Estimates from a network trained on simulations for possibly hypothetical materials (not simulated directly).

Compound & Symmetry & Theory & Lowest principal unscreened plasma frequency [eV] \\
\hline
tetragonal Pb$_2$Pt$_{16}$SnHf$_3$ & I4/m & ML-r2SCAN & 2.13 \\
monoclinic Tb$_2$SiGe$_3$Pt$_4$ & C2/m & ML-r2SCAN & 3.62 \\
tetragonal TiZr$_4$HfSc$_2$ & P4/mmm & ML-r2SCAN & 3.25 \\
monoclinic Al$_2$Mo$_3$B$_4$ & C2 & ML-r2SCAN & 2.08 \\
monoclinic Ba$_2$Cu$_3$SiPdW & P2/m & ML-r2SCAN & 1.37 \\
monoclinic Sn$_5$Ta$_6$Ge & P2/m & ML-r2SCAN & 2.47 \\
hexagonal Ag$_3$BaS$_3$ & P6$_3$/m & ML-r2SCAN+rVV10 & 1.00 \\
rhombohedral AgGa$_3$In$_4$Ba$_2$ & R-3m & ML-r2SCAN & 2.66 \\
orthorhombic Nb$_4$BC$_2$ & Cmcm & ML-r2SCAN & 2.63 \\
tetragonal Co$_6$MgCa & P4/mmm & ML-r2SCAN & 3.69 \\
Pd6Cu2Mg & Fmmm & ML-r2SCAN & 5.53 \\
tetragonal GaTi$_2$ScSb & P4/mmm & ML-r2SCAN & 2.05 \\